Estimates, from a fitted model

Columns: ML-estimated bulk modulus B [GPa]; ML-estimated atomic volume Ω [Å³ per atom]; ML-estimated highest phonon frequency ω_max [cm⁻¹]; ML-estimated Debye θ [K]; ML-estimated enthalpy of formation [eV atom⁻¹]
ZrZn₂.₃Mg₂.₇: 68, 19.15, 292, 353, -0.23
AlLu (Cmcm, orthorhombic): 73, 22.4, 314, 265, -0.45
OsZnO₃ (Cmcm, orthorhombic): 207, 10.47, 674, 418, -1.30
Li₀.₂₁Co₀.₇₉O: 156, 9.18, 563, 508, -1.47
La₁.₉₉Nd₀.₀₁MnO₄.₁₅: 125, 14.34, 629, 390, -3.28
Te2Pd0.6Au0.4: 57, 25.4, 178, 187, -0.21
Co₃CdC: 183, 11.28, 665, 415, 0.08
MoGa₈Ti₃: 115, 15.52, 287, 421, -0.40
FeI₂O₆: 41.5, 14.55, 862, 261, -0.69
LuHO₂: 106, 10.62, 2387, 373, -2.87
YV₂: 88, 19.24, 276, 225, 0.04
Zn8Fe5 (I-43m): 115, 13.41, 282, 349, -0.06
Al0.5Fe0.5HO2: 148, 8.32, 1948, 720, -2.00
SeSb: 39.8, 27.4, 199, 191, -0.23
Al₂Mg₃Cs₄H₁₆: 20.4, 16.27, 1540, 280, -0.31
FeV₃S₉: 47.4, 18.19, 460, 327, -0.81
FeH₃Rh₃O₇: 150, 8.99, 1548, 431, -1.08
TiLaSb₃: 72, 25.5, 234, 230, -0.89
TaTi2RhO8: 191, 10.98, 859, 523, -2.73
TaC₀.₈₄₁₅O₀.₁₄₈₅: 329, 11.27, 711, 488, -0.89
Ba2O: 15.9, 41.3, 232, 124, -1.90
Eu₀.₉₅Ce₀.₀₅CoGe₃: 78, 18.43, 288, 286, -0.52
cerium monoxide (CeO): 131, 16.16, 271, 386, -3.16
Rb₂SeBr₆: 16.1, 32.4, 223, 138, -1.03
MgSi: 61, 19.13, 371, 515, -0.10
CGe: 198, 11.92, 772, 741, 0.12
Fe0.85V1.15O3: 158, 10.37, 698, 496, -2.18
Er₅Sn₂Sb₂: 67, 26.8, 183, 222, -0.97
Ca₆P₃H₂: 47.2, 21.5, 714, 398, -1.08
SiAg₅PO₇: 90, 13.48, 1122, 270, -1.42
CoZn₃La: 77, 18.06, 242, 260, -0.29
MnTeAsS: 29.7, 23.6, 317, 190, -0.41